| compound | symmetry | theory | result |
|---|---|---|---|
| Sc₇Ni₂Au | Cmc2₁ | ML-r2SCAN, from the Fermi surface | ⟨ħω_p⟩ 1.51 eV |
| Sr₂Ta₁₅O₃₂ | R-3 | ML-DFT-r2SCAN | plasma energy ħω_p 0.54 eV |
| MgHfMn2 | Fdd2 | ML-DFT-r2SCAN | plasma energy ħω_p 1.92 eV |
| YSc₂Si₃Ge₃Pt₆ | Cmc2₁ | ML-DFT-r2SCAN | plasma energy ħω_p 2.94 eV |
| Y₃CoSi₃ | C2/m | ML-DFT-r2SCAN | plasma energy ħω_p 1.74 eV |
| CoPd4Pt5 | Pmmm | ML-DFT-r2SCAN | plasma energy ħω_p 5.86 eV |
| LiY₃Ni₁₂C₁₃ | P6/mmm | ML-DFT-r2SCAN | plasma energy ħω_p 2.61 eV |
| Ti5In6Sb | Immm | ML-DFT-r2SCAN | plasma energy ħω_p 2.29 eV |
| AgSF6 | P312 | ML-DFT-r2SCAN | plasma energy ħω_p 1.89 eV |
| Mg₃MnCo₅SbP₃ | Pnma | ML-DFT-r2SCAN | plasma energy ħω_p 2.03 eV |
| Ba₄Pd₃Pt | Pmm2 | ML-DFT-r2SCAN | plasma energy ħω_p 1.74 eV |
| Pd2InGa3Sn4 | P-4m2 | ML-DFT-r2SCAN | plasma energy ħω_p 5.44 eV |